SrZnH7C6O4 (P-1) | ML-r2SCAN+rVV10 | bulk modulus: 25.1 GPa
BaO(110)/La(111) interface | ML-r2SCAN+rVV10 with HSE06 band edges | barrier height ΦBn: -0.10 eV